Task: estimate the ML-r²SCAN result for Ti9V3Te8N4 (Cmmm, orthorhombic).
Answer: predicted band gap 0.00 eV

Task: estimate the ML-r²SCAN result for MnInAl2As4 (I-42m, tetragonal).
Answer: predicted band gap 0.00 eV

Task: estimate the ML-vdW-DF-cx result for NaCoPtO4 (Pnma).
Answer: predicted band gap 0.72 eV

Task: estimate the ML-r²SCAN result for LiLa2Hf2Ge6Pt2 (R3m, rhombohedral).
Answer: predicted band gap 0.00 eV